formula  space group  functional  remark  total magnetic moment per atom [μB/atom]
NaMgC12  Pmmm  ML-r²SCAN  -  0.00
SrMg15Si8  R3m, #160  ML-r²SCAN  -  0.00
Sc2La  C2/m, #12  ML-r²SCAN  -  0.00
Se3Er3Si4  Amm2, #38  ML-r²SCAN  4f moments left out  0.00
ZnCrAs2  P-3m1, #164  ML-r²SCAN  -  0.00
Na2US3  C2/m  ML-r²SCAN+rVV10  -  0.31
Hf2Sn3Ru4S2O  C2/m, #12  ML-r²SCAN+rVV10  -  0.00
Zr3O  P4_2/n, #86  ML-r²SCAN+rVV10  -  0.00
Rb2Mn3Te4  Ibam, #72  ML-r²SCAN+rVV10  -  0.00
Ba4FePd2O10  R3m, #160  ML-r²SCAN+U  -  0.05
lithium scandium oxide  Pnma, #62  ML-r²SCAN+rVV10  -  0.00
TiMoGa3  C2, #5  ML-r²SCAN  -  0.00